Estimated by a model fitted to DFT

hexagonal La2O3, Te_O–Sr_La complex | ML-estimated HSE06 (remark: shallow levels aren't counted) | transition level above valence band (+1/-1) 2.08 eV
monoclinic ZrO2, Be_i–Ba_Zr complex | surrogate HSE06 | binding energy (positive if they attract) (between neutral defects) 6.58 eV
wurtzite AlN in P63mc, no. 186, Be_i–Zr_Al complex | estimated HSE06 | binding energy (positive if they attract) (between neutral defects) 1.05 eV
SnO in P4/nmm, no. 129, H_i migration, tetragonal, 1- charge state | ML-estimated HSE06 | migration barrier 0.57 eV
monoclinic HfO2, Cr_i–Sn_Hf complex | estimated HSE06 (remark: shallow levels aren't counted) | transition level above valence band (+2/+1) 2.8 eV
GaSb in F-43m, no. 216, Sn_i migration, zinc-blende, neutral charge state | ML-estimated HSE06 | migration barrier 0.79 eV
CuAu-type In0.5Ga0.5As, Li_i–Be_In complex, ordered alloy | ML-HSE06 | binding energy (positive if they attract) (Fermi level at the valence band's top) 0.3 eV
θ-Al2O3 in C2/m, no. 12, Cl_i–C_i complex | surrogate HSE06 | binding energy (positive if they attract) (C_i(0) + Cl_i(0) → C_i–Cl_i(0)) 1.23 eV